At the ML-r2SCAN with HSE06 band edges level, a N-on-O substitution (NO) in KSbO3-type Bi₃Mn₃O₁₁ (optimal growth conditions for forming the defect) (remark: further charges may be stable) shows a defect formation energy E^f for a mid-gap Fermi level of 3.67 eV.
According to ML-r2SCAN with HSE06's shift, amorphous Si81B19 oxynitride with 43% N (remark: a learned potential made the glass; this method failed a lab check) has an estimated Tauc optical gap of 5.20 eV.
According to ML-r2SCAN, C₃N₄ (space group P4̄3m) has a ΔH_f of 0.26 eV atom⁻¹.
At the ML-r2SCAN level, the (20-1) surface of NaYZrS4 (space group P2/m) shows an ionization potential (IP) of 5.61 eV.
At the ML-HSE06 level, Ca2In4SiBi2O13 (space group Pbam) shows an ion-clamped dielectric constant of 3.99.
According to ML-r2SCAN, a neutral Ga vacancy in Ga8P7N (space group F-43m) (Ga-rich) has an E_f of 3.44 eV.
At the ML-r2SCAN+rVV10 level, amorphous HfO₂-TiO₂-Al₂O₃ (43.4 mol% TiO₂ and 5.8 mol% Al₂O₃, balance HfO₂) (remark: a learned potential made the glass) shows an elastic modulus of 139 GPa.
At the ML-r2SCAN with HSE06's shift level, amorphous Hf46Al29Nb25 oxide (remark: a learned potential made the glass; this method failed a lab check) shows an estimated Tauc optical gap of 4.39 eV.
According to ML-r2SCAN, Sr₂NiAgSn₄ (space group Amm2) has an estimated E_g of 0.00 eV.
At the ML-r2SCAN level, a (301̄) slab of Hf₂Th₄Sc₂N₇ (space group C2/c) shows a surface energy σ of 1.41 J m⁻².
At the ML-r2SCAN+rVV10 level, Zr₆PtN₈O₃₄ (space group C2/m) shows an estimated E_g of 2.46 eV.
At the ML-r2SCAN with HSE06 band edges level, Sc on Ti's site in TiSn3O8 (space group Immm) (remark: further charges may be stable) shows a (+/0) thermodynamic transition level above the valence band edge of 0.17 eV.
According to ML-r2SCAN+U, Sr₃Fe₃TaGe₂O₁₄ (space group P321) has a m_h* of 5.4 m_e.
According to ML-r2SCAN+rVV10 with HSE06 band edges, ζ-Fe2N-type W₂C(111) on tetragonal AgAuF₄(100) (remark: this method failed a lab check) has a φ_Bn of 1.16 eV.
According to ML-r2SCAN, a (110) slab of Sc₄Os₃Ca (space group Cmmm) has a surface energy σ of 1.26 J m⁻².
According to ML-RPBE, a (012) slab of Ca₃Ga₄Pb₁₃ (space group Pmma) has an E_ads(H) from RPBE of 0.27 eV.
At the ML-HSE06 level, antisite N on the Ga sublattice (NGa) in Mg₂GaPN₄ (space group Pmn2₁) (remark: further charges may be stable) shows a (0/−) thermodynamic transition level above the valence band edge of 2.12 eV.
According to ML-r2SCAN, amorphous Ge37Zn28In22Zr13 oxide (remark: a learned potential made the glass) has a static dielectric constant ε_0 of 13.1.
According to ML-r2SCAN, Zr₉Ta₁₈Sn₃Ru₄Pb₃C₂₂ (space group P3m1) has a ρ(300 K) of 37.7 μΩ-cm.
At the ML-r2SCAN level, a (211̄) slab of La₂NiGeO₆ (space group P2₁/c) shows a surface energy σ of 1.24 J m⁻².
According to ML-r2SCAN+rVV10, Rh(111) on top of Mo-terminated Mo₃Si(001) (A15 structure) (remark: this method failed a lab check) has a W_sep of 4.75 J m⁻².
At the ML-r2SCAN level, TiGeAs₄O₁₀ (space group P1) (T = 300 K) shows a k_L (no isotope scattering) of 1.89 W/(m K).
According to ML-r2SCAN+rVV10 with HSE06 band edges, Fd-3m MgAl2O4(110) on Pm-3m BaSnO3(110) has a barrier height for holes going from MgAl₂O₄ to BaSnO₃ of -0.12 eV.
At the ML model of a learned potential level, amorphous Si57Ti18Sc14Y11 oxide shows a mass density of 2.97 g/cm3.